Surrogate-model predictions

wurtzite GaN in P63mc, interstitial Co atom paired with a single S atom replacing N at nearest-neighbour distance
functional: ML-HSE06
equilibrium binding energy at the conduction band's bottom: -0.55 eV

β-Ga2O3, complex of substitutional Ni on the Ga sublattice and a Ga atom at an interstitial site
functional: ML-HSE06
binding energy (Fermi level at mid-gap): 2.04 eV